Estimates from a network trained on simulations for real and hypothetical materials (not simulated directly).

Compound  Symmetry  Method  Reflectivity (450 nm) [%]
Sc4PdHfO  Cmcm  ML-DFT-r2SCAN  46.2